Machine-learning estimates, not calculations

Formula	Symmetry	System	Functional	E_bind for Mn_i^{0} + Ni_i^{-} -> (Mn_i-Ni_i)^{-} (positive = bound) [eV]
4H-SiC	P63mc	interstitial Mn next to interstitial Ni	ML-predicted HSE06	1.02